Output of a DFT surrogate for real and hypothetical materials

Pd4AuB in C2/m by ML-DFT-r2SCAN -> formation energy -0.2 eV/atom